Estimates for ideal, clean interfaces

Formula, Theory, Remark, Work of interfacial separation [J/m²]
Fm-3m NbC(100) on top of P6_3mc InN(10-10), surrogate r²SCAN+rVV10, this method failed a lab check: work of separation, 1.8
Cmcm La3TaO7(110) on top of I4/mmm KAgO(110), surrogate r²SCAN+rVV10, -, 0.88